# Predictions of a model fitted to DFT for materials that may not exist

When K2LiGaH6 (R-3m) is calculated with ML-DFT-r2SCAN, the εs is 8.2.

We ran ML-r2SCAN and r2SCAN+rVV10 on VLaSe4 (C2/m, No. 12) and found that its εs is 18.0.

We ran ML-r2SCANh on CsSrScPb2O7 (C2, No. 5) and found that its εs is 16.3.

We ran ML-r2SCAN and HSE06 on Ba2ZnMoO6 (R-3m, No. 166) and found that its εs is 32.8.